ML estimates for real and hypothetical materials:

Task: estimate the ML-DFT (r2SCAN) result for Mg2HfZrO6(10-11) (R3).
Answer: ionization energy 6.11 eV

Q: What does ML-DFT (r2SCAN) give for crystalline Ti3MoSe4 on amorphous ZrO2 (remark: a learned potential made the glass)?
A: The unrelaxed work of separation is 1.87 J/m².

Q: What does ML-DFT (r2SCAN) give for the (001) surface of In2O3 (Immm)?
A: The ionization energy is 6.80 eV.

Q: What does ML-r2SCAN with HSE06 band edges give for Rh on Nb's site in MgNb2O6 (Pbcn) (in the growth that favours it most) (remark: further charges may be stable)?
A: The formation energy with Fermi level in mid gap is 0.84 eV.

Task: estimate the ML-r2SCAN+D3 result for a-Sb23As20Te27Se30 (remark: a learned potential made the glass).
Answer: formation energy -0.02 eV/atom

Task: estimate the ML-DFT (r2SCAN) result for AgCuF6 (P312) (remark: without LO-TO splitting).
Answer: highest zone-center phonon frequency 539 cm-1

Task: estimate the ML-DFT (r2SCAN) result for amorphous Hf66Al26Si8 oxide (remark: a learned potential made the glass).
Answer: static dielectric constant 15.1

Task: estimate the ML-HSE06 with spin–orbit coupling result for AlAs0.1875P0.8125/In0.5Al0.5P on GaP0.5Sb0.5(001) (remark: this method failed a lab check).
Answer: electron barrier from the first layer into the second 0.35 eV

Task: estimate the ML-r2SCAN+rVV10 with HSE06 band edges result for a substitutional F impurity at the Se site (F_Se) in Sb2Se3 (C2/m) (optimal growth conditions for forming the defect) (remark: further charges may be stable).
Answer: formation energy with Fermi level in mid gap 0.57 eV

Q: What does an ML model of a dielectric-dependent hybrid with spin–orbit coupling give for the Ba0.5Sr0.5TiO3/LaAlO3 heterojunction on PbZr0.5Ti0.5O3(001) (remark: this method failed a lab check)?
A: The electron barrier from the first layer into the second is 1.74 eV.

Q: What does ML-DFT (r2SCAN) give for Ra3Te2O9 (P63/mmc) (at T = 300 K)?
A: The isotopically pure lattice thermal conductivity is 2.00 W/(m K).

Task: estimate the ML-DFT (r2SCAN) result for Ba4InGaN2O12 (C2/m).
Answer: hole mass 3.01 m_e

Q: What does ML-r2SCAN on a learned potential's paths give for Mg diffusing interstitially in Mg3SnO (Pm-3m) (ion charge: 2, path: the easiest)?
A: The migration barrier is 0.20 eV.

Task: estimate the ML-hybrid DFT (HSE06) result for Ag2NbAsS4 (I-42m).
Answer: predicted band gap 0.94 eV

Q: What does ML-r2SCAN+rVV10 give for Rb2PtI4Cl2 (C2/m)?
A: The formation energy is -1.11 eV/atom.

Q: What does ML-r2SCAN+rVV10 give for Cu(001) on Li2O(110) (antifluorite structure) (remark: this method failed a lab check)?
A: The work of separation is 1.11 J/m².